Estimated by a model fitted to DFT

formula  symmetry  system  method  remark  result
diamond cubic Si  -  vanadium substitutional neighboring potassium at an interstitial site  estimated HSE06 hybrid DFT  shallow levels aren't counted  E(+/2+) - E_VBM 0.2 eV
monoclinic HfO2  -  lanthanum atom occupying a hafnium lattice site neighboring sodium at an interstitial site  ML-HSE06 hybrid DFT  shallow levels aren't counted  E(2-/0) - E_VBM 5.63 eV
rhombohedral LaAlO3  R-3c  Si on La's site next to Ta on La's site  estimated HSE06 hybrid DFT  shallow levels aren't counted  E(-/0) - E_VBM 4.7 eV
4H-SiC  -  oxygen atom occupying a carbon lattice site neighboring beryllium at an interstitial site  ML-estimated HSE06 hybrid DFT  shallow levels aren't counted  E(2+/4+) - E_VBM 0.39 eV
C  Fd-3m  silicon substitutional neighboring manganese at an interstitial site  ML-predicted HSE06 hybrid DFT  shallow levels aren't counted  E(+/2+) - E_VBM 1.77 eV
monoclinic ZrO2  -  barium atom occupying a zirconium lattice site neighboring an indium atom occupying a zirconium lattice site  estimated HSE06 hybrid DFT  shallow levels aren't counted  E(-/0) - E_VBM 0.83 eV
InGaZnO4  P2/m  beryllium atom occupying a gallium lattice site neighboring hydrogen at an interstitial site, compositionally ordered alloy  ML-estimated HSE06 hybrid DFT  shallow levels aren't counted  E(0/+) - E_VBM 0.22 eV
hexagonal GaN  -  lithium atom occupying a gallium lattice site neighboring an yttrium atom occupying a gallium lattice site  ML-estimated HSE06 hybrid DFT  shallow levels aren't counted  E(0/+) - E_VBM 0.11 eV
h-BN  -  indium atom occupying a boron lattice site neighboring an oxygen atom occupying a nitrogen lattice site  ML-HSE06 hybrid DFT  shallow levels aren't counted  E(-/0) - E_VBM 3.87 eV
2H-AlN  -  aluminum vacancy neighboring lithium at an interstitial site  ML-HSE06 hybrid DFT  shallow levels aren't counted  E(2-/-) - E_VBM 2.16 eV
zinc-blende GaAs  -  potassium atom occupying a gallium lattice site neighboring a nitrogen atom occupying an arsenic lattice site  ML-HSE06 hybrid DFT  shallow levels aren't counted  E(-/0) - E_VBM 0.4 eV
α-quartz SiO2  P3221  aluminum atom occupying a silicon lattice site neighboring a nitrogen atom occupying an oxygen lattice site  ML-estimated HSE06 hybrid DFT  shallow levels aren't counted  E(+/2+) - E_VBM 0.9 eV